Neural-network predictions for materials that may not exist (not simulated directly):

We ran ML-r²SCAN on Hf7ZrSc12Si12 (space group R3) and found that its plasma frequency is 1.88 eV. We ran ML-r2SCAN with HSE06 band edges on TiIr3 on ZnTe(110) (remark: this method failed a lab check) and found that its electron barrier is 1.11 eV. When the (010) surface of CaZn4 (space group Cmcm) is calculated with ML-r²SCAN, the work function is 3.62 eV. When V_Sc migration in Sc2S3 (space group Pbcn, No. 60) (ion charge: 3, path: the easiest) is calculated with ML-r2SCAN on a learned potential's paths, the migration barrier is 1.28 eV.